# Estimates from a network trained on simulations

## ZnCdSe (43.75% Zn)/InGaP (93.75% In) heterojunction, pseudomorphic on Zn<sub>0.375</sub>Cd<sub>0.625</sub>Se(001)
ML-HSE06 with spin–orbit coupling results
remark: this method failed a lab check
valence band step from In<sub>0.9375</sub>Ga<sub>0.0625</sub>P to Zn<sub>0.4375</sub>Cd<sub>0.5625</sub>Se: -0.40 eV